# Approximate values from a learned model for real and hypothetical materials (not first-principles results)

Sr2PdSiON (201) (P4/nmm); ML-r2SCAN+rVV10; surface energy per unit area 1.1 J/m^2
TaMoB2 (112) (Cmcm); ML-r2SCAN meta-GGA; surface energy per unit area 3.0 J/m^2